Estimates, from a fitted model

For each compound: ML-estimated Debye temperature [K]; ML-estimated shear modulus [GPa]; ML-estimated average atomic volume [Å³]
CrSI: 219 17.3 25.0
Eu0.42Ni4Sb2.2Sn9.8: 252 41.2 21.8
Sr4Sc6P4O5: 415 56 17.61
Bi3Br3O2: 144 17.5 23.9
Ga2Rh: 356 66 15.05
MnFe2Au: 309 64 13.99
La3Ni2Ga0.8B1.2N2.9: 308 59 15.22
LiBi2: 125 11.8 26.6
AuCo2As2: 284 53 14.62
Sr3Bi: 165 14.9 40.3
Ru0.89Cu0.08In0.03As1.98Ge0.02: 399 84 16.94
GdSi4Sn: 358 44.9 20.6
MoPTi (Pnma): 535 124 14.23
PrB2Rh2O: 401 80 12.71
Pr3Co8Si9Ge: 483 88 14.93
BaZn2Cu3Sb4: 245 29.3 22.5
MgMn5.9Ga0.1Sn6: 316 45.2 18.26
AsRuBi3: 174 29.8 25.3
BaIr4Na2: 187 35.2 20.8
InCuSiSe4: 226 21.6 24.2
Sr0.82Ca0.18PPd3: 232 42.1 17.68
LaCu0.4Te1.5S0.5: 222 27.2 27.7
SbCo4: 315 54 12.98
Ga2S2Te: 247 21.3 25.6
Lu2Co0.75Rh0.25Ge8 (P4/mmm): 305 53 18.39
MnV3: 456 64 13.25
Ca3Al2Si3S12: 388 28.9 21.2
NiFe4P12: 680 129 13.37
PtMo5: 374 103 15.42
La0.99Y0.01Cu0.4Te2 (Pbcm): 215 26.5 29.9
YBiAu: 196 34.3 25.2
Zr3Sn2: 303 61 22.3